Neither calculated nor measured, every value below is a machine-learned model's estimate of what the named method would find. Some random noise has been added.

Checked the ML-estimated HSE06 neutral binding energy (referenced to the two isolated neutral defects, positive if pairing is favoured) for SiGe, ordered as zinc blende (the real alloy is random) containing one Ca atom in place of a host Si atom and a single W interstitial as nearest neighbours and got about 2.3 eV.
The ML-estimated HSE06 functional places the binding energy (energy released when two neutral defects form a neutral pair) for a defect pair in SiGe with the Ru_i defect next to Sb occupying one Si site at 0.4 eV.
Here the binding energy for the Mn_Ge substitutional defect immediately neighbouring the Te-on-Ge substitution in germanium (remark: all defects neutral) is given by ML-estimated HSE06 as 2.07 eV.
For reference, the ML-estimated HSE06 overall cluster binding energy (all species neutral, positive when more stable than the fully separated parts) for the vacancy-dopant cluster SiIn2V in germanium is 1.8 eV.
For an extra N atom between lattice sites and an extra Mn atom between lattice sites side by side in Ge, we find the ML-estimated HSE06 pair binding energy (energy of the isolated neutral defects minus that of the neutral pair) to be about 2.5 eV.
ML-estimated HSE06 neutral complex binding energy for the first-neighbour pair formed by a single Mn interstitial and a single Ag interstitial in SiGe, ordered as zinc blende (the real alloy is random): 0.63 eV.
Within ML-estimated HSE06, the neutral-state binding energy for interstitial W and W occupying one Ge site in adjacent positions in the SiGe (F-43m) lattice comes to 1.7 eV.
